Predictions of a model fitted to DFT (not first-principles results)

- Li(110) deposited on Al2O3(01−12) (corundum type): ML-r²SCAN+rVV10 with HSE06 band edges electron barrier height 2.82 eV
- Pt3Sn(111) deposited on HfO2(111) (baddeleyite type): ML-r²SCAN+rVV10 with HSE06 band edges electron barrier height 2.32 eV
- K(110) deposited on Al2O3(01−12) (corundum type): ML-r²SCAN+rVV10 with HSE06 band edges electron barrier height 2.75 eV
- Os(0001) deposited on wurtzite-type BeO(10−10): ML-r²SCAN+rVV10 with HSE06 band edges electron barrier height 5.64 eV
- CuZn(110) deposited on sinoite-type Si2N2O(110): ML-r²SCAN+rVV10 with HSE06 band edges electron barrier height 4.17 eV
- Re(0001) on YAlO3(010) (orthorhombic perovskite structure): ML-r²SCAN+rVV10 with HSE06 band edges electron barrier height 3.85 eV
- Pd(111) deposited on wurtzite-type GaN(10−10): ML-r²SCAN+rVV10 with HSE06 band edges electron barrier height 1.77 eV
- Ba(110) deposited on matlockite-type LaOCl(001): ML-r²SCAN+rVV10 with HSE06 band edges electron barrier height 0.40 eV
- La(001) deposited on rock salt-type NaCl(001): ML-r²SCAN+rVV10 with HSE06 band edges electron barrier height 1.27 eV
- Cr(110) deposited on lithium niobate-type LiTaO3(11−20): ML-r²SCAN+rVV10 with HSE06 band edges electron barrier height 0.98 eV
- Ru(0001) deposited on zinc blende-type BP(110): ML-r²SCAN+rVV10 with HSE06 band edges electron barrier height 1.39 eV
- Zn(0001) deposited on Al-terminated γ-LiAlO2-type LiAlO2(101): ML-r²SCAN+rVV10 with HSE06 band edges electron barrier height 2.74 eV
- CuZn(110) on SnO2(101) (rutile structure): ML-r²SCAN+rVV10 with HSE06 band edges electron barrier height -0.08 eV
- Tl(0001) deposited on olivine-type BeAl2O4(100): ML-r²SCAN+rVV10 with HSE06 band edges electron barrier height 4.76 eV
- Rh(111) on La2SiO5(−101) (X1 oxyorthosilicate structure): ML-r²SCAN+rVV10 with HSE06 band edges electron barrier height 3.21 eV
- Ag(001) on LiCl(110) (rock salt structure): ML-r²SCAN+rVV10 with HSE06 band edges electron barrier height 3.73 eV